Rough figures, taken from calculations and perturbed at random

When W(Hf) diffusing via V(Hf) with charge -2 in monoclinic HfO2 is calculated with approximate r2SCAN (remark: The r2SCAN search in the smaller supercell gave a path whose top lies 0.2 eV above this path's highest saddle in that same cell), the activation energy for migration (along [0 0 1]) is 3.08 eV.
When the Na interstitial in the +1 charge state in bulk hexagonal BN is calculated with approximate r2SCAN, the migration barrier (within the (0 0 1) plane) is 0.53 eV.
When Cl in interstitial configuration with charge -1 in TiO2 (P42/mnm) (rutile) is calculated with approximate r2SCAN (remark: r2SCAN's barrier changed by +0.42 eV from the smaller supercell to the larger, so it may not be converged in the cell's size; In r2SCAN another form that isn't compact lies up to 0.5 eV below the one that the barrier counts from), the migration enthalpy (in all three dimensions) is 1.22 eV.